Machine-learning estimates, not calculations

With surrogate HSE06, we obtain for Si on the Ga site paired with the Ga vacancy in InGaZnO4 [P2/m] (an ordered alloy) (remark: shallow levels aren't counted) an energy of the +1/-2 transition below the conduction band bottom of 1.6 eV.
Calculations on Ge on B's site next to Ge on B's site in bulk hexagonal BN with ML-HSE06 (remark: shallow levels aren't counted) yield a ε(+2/0) measured down from the conduction band edge of 3.29 eV.
With ML-estimated HSE06, we obtain for the S_O-Cr_i complex in HfO2 [Pca21] (remark: shallow levels aren't counted) a transition level below conduction band (0/-1) of 1.08 eV.
With ML-HSE06, we obtain for Ca replacing a C atom next to Sn replacing a C atom in C [Fd-3m] (remark: shallow levels aren't counted) a depth of the +2/+1 level below the CBM of 4.69 eV.
Calculations on the F_O-Fe_Si complex in orthorhombic Si2N2O with estimated HSE06 (remark: shallow levels aren't counted) yield a 0/-1 transition level relative to the CBM (downward) of 2.99 eV.
With estimated HSE06, we obtain for the first-neighbour pair formed by one Cl atom in place of a host Te atom and an interstitial C atom in zinc-blende CdTe (remark: shallow levels aren't counted) a charge transition level (+1/0) below the conduction band minimum of 0.05 eV.
With ML-predicted HSE06, we obtain for the Pd_Ge-Sb_Ge pair in germanium (remark: shallow levels aren't counted) a depth of the 0/-1 level below the CBM of 0.34 eV.
Calculations on silver on the indium site paired with a fluorine interstitial in bixbyite In2O3 [Ia-3] with ML-estimated HSE06 (remark: shallow levels aren't counted) yield a distance of the -1/-2 level below the conduction band of 0.89 eV.
Calculations on C substituting for Y paired with K on the Y site in bixbyite Y2O3 with ML-HSE06 (remark: shallow levels aren't counted) yield a transition level below conduction band (+2/+1) of 5.16 eV.
With ML-estimated HSE06, we obtain for substitutional Cl on the O site next to Li substituting for Ga in β-Ga2O3 (remark: shallow levels aren't counted) a +1/0 level below the conduction band minimum of 3.03 eV.
Calculations on a complex of a nitrogen atom occupying an oxygen site and phosphorus in place of one oxygen atom in hexagonal La2O3 with ML-HSE06 (remark: shallow levels aren't counted) yield a +6/+4 transition level relative to the CBM (downward) of 3.57 eV.
Calculations on P on O's site next to interstitial Be in hexagonal GeO2 with ML-estimated HSE06 (remark: shallow levels aren't counted) yield a +4/+3 thermodynamic level below the CBM of 4.98 eV.